Machine-learning estimates, not calculations

Within ML-r²SCAN+rVV10, PbS(111) with a Ti(101̄0) overlayer (remark: this method failed a lab check: work of separation) is found to have a work of separation of 2.88 J/m^2.

Within ML-r²SCAN+rVV10, Mo(110) with an Ac(110) overlayer is found to have a work of separation of 2.51 J/m^2.

Within ML-r²SCAN+rVV10, cubic CdS(110) with a Ti₃Ge(110) overlayer (remark: this method failed a lab check: work of separation) is found to have a work of separation of 1.84 J/m^2.

Within ML-r²SCAN+rVV10, BaTe₂(101) with a BaZnF₄(110) overlayer is found to have a work of separation of 0.82 J/m^2.

CaAg(001) with a VIr₃(110) overlayer was studied in ML-r²SCAN+rVV10, where its work of separation equals 3.35 J/m^2.

Within ML-r²SCAN+rVV10, SrZnO₂(001) with a BaSiO₃(001) overlayer is found to have a work of separation of 1.38 J/m^2.

Mg(0001) with a ScPd₃(111) overlayer was studied in ML-r²SCAN+rVV10, where its work of separation equals 2.63 J/m^2.

GdNbO₄(010) with a Th(110) overlayer was studied in ML-r²SCAN+rVV10 (remark: this method failed a lab check: work of separation), where its work of separation equals 1.54 J/m^2.

CuAlS₂(101) with a SnO₂(100) overlayer was studied in ML-r²SCAN+rVV10, where its work of separation equals 1.35 J/m^2.

In₂Si₂O₇(110) with a MgAg(100) overlayer was studied in ML-r²SCAN+rVV10 (remark: this method failed a lab check: work of separation), where its work of separation equals 2.2 J/m^2.

Ir₂P(111) with a ZrH₂(112) overlayer was studied in ML-r²SCAN+rVV10, where its work of separation equals 3.39 J/m^2.

ZnSnSb₂(100) with an ErAs(100) overlayer was studied in ML-r²SCAN+rVV10 (remark: this method failed a lab check: work of separation), where its work of separation equals 0.52 J/m^2.